{"formula": "Ba3Zn9GaCo6Ir6", "sg": "P4/mmm", "xc": "ML-DFT (r2SCAN)", "energy of the lowest-lying plasmon [eV]": 12}
{"formula": "intermetallic YMnAl2", "sg": "Cmcm, no. 63", "xc": "ML-DFT (r2SCAN)", "energy of the lowest-lying plasmon [eV]": 15}
{"formula": "intermetallic MgYSc", "sg": "P3m1, no. 156", "xc": "ML-DFT (r2SCAN)", "energy of the lowest-lying plasmon [eV]": 12}
{"formula": "Sr4Pt3Ge (strontium platinum germanide)", "sg": "Pmm2, no. 25", "xc": "ML-DFT (r2SCAN)", "energy of the lowest-lying plasmon [eV]": 9}
{"formula": "LaNi5As2Pd4Au", "sg": "Amm2, no. 38", "xc": "ML-DFT (r2SCAN)", "energy of the lowest-lying plasmon [eV]": 13}
{"formula": "intermetallic YLa2Ni", "sg": "R-3m, no. 166", "xc": "ML-DFT (r2SCAN)", "energy of the lowest-lying plasmon [eV]": 11}
{"formula": "intermetallic La4RhGa12", "sg": "Im-3m, no. 229", "xc": "ML-DFT (r2SCAN)", "energy of the lowest-lying plasmon [eV]": 14}
{"formula": "intermetallic NiCu2Ru4", "sg": "Fd-3m, no. 227", "xc": "ML-DFT (r2SCAN)", "energy of the lowest-lying plasmon [eV]": 11}
{"formula": "intermetallic Ba3Mg7Ag4", "sg": "C2/m, no. 12", "xc": "ML-DFT (r2SCAN)", "energy of the lowest-lying plasmon [eV]": 9}
{"formula": "intermetallic SnZrPt2", "sg": "Amm2, no. 38", "xc": "ML-DFT (r2SCAN)", "energy of the lowest-lying plasmon [eV]": 14}
{"formula": "Sr3NbCu3ReGe", "sg": "Cmcm, no. 63", "xc": "ML-DFT (r2SCAN)", "energy of the lowest-lying plasmon [eV]": 12}
{"formula": "Mg5Zn2Cu5BiSb", "sg": "P4/mmm, no. 123", "xc": "ML-DFT (r2SCAN)", "energy of the lowest-lying plasmon [eV]": 13}
{"formula": "CdGeSb2Pt4", "sg": "P-43m", "xc": "ML-DFT (r2SCAN)", "energy of the lowest-lying plasmon [eV]": 14}
{"formula": "W3Ru3Cd", "sg": "Fd-3m", "xc": "ML-DFT (r2SCAN)", "energy of the lowest-lying plasmon [eV]": 15}
{"formula": "Zn8Bi3CSe3N", "sg": "Cmmm, no. 65", "xc": "ML-DFT (r2SCAN)", "energy of the lowest-lying plasmon [eV]": 14}
{"formula": "Ca2GaBe7", "sg": "P4mm", "xc": "ML-DFT (r2SCAN)", "energy of the lowest-lying plasmon [eV]": 14}
{"formula": "Be4Cu2Mo4Ru", "sg": "Cm", "xc": "ML-DFT (r2SCAN)", "energy of the lowest-lying plasmon [eV]": 20}
{"formula": "half-Heusler DyAuPb", "xc": "ML-DFT (r2SCAN)", "energy of the lowest-lying plasmon [eV]": 12}
{"formula": "LaPd", "sg": "P-6m2", "xc": "ML-r²SCAN+rVV10", "energy of the lowest-lying plasmon [eV]": 11}
{"formula": "Ba3CaLa3Te8 (barium calcium lanthanum telluride)", "sg": "C2, no. 5", "xc": "ML-r²SCAN+rVV10", "energy of the lowest-lying plasmon [eV]": 1}
{"formula": "intermetallic Y2Ir4AlGa3", "sg": "P-4m2, no. 115", "xc": "ML-DFT (r2SCAN)", "energy of the lowest-lying plasmon [eV]": 16}
{"formula": "CaYIn2", "sg": "P4/mmm", "xc": "ML-DFT (r2SCAN)", "energy of the lowest-lying plasmon [eV]": 12}
{"formula": "Ti3AlTl3Mo3", "sg": "P3m1", "xc": "ML-DFT (r2SCAN)", "energy of the lowest-lying plasmon [eV]": 14}
{"formula": "Y5MgZn6In5Ir", "sg": "P-62m, no. 189", "xc": "ML-DFT (r2SCAN)", "energy of the lowest-lying plasmon [eV]": 13}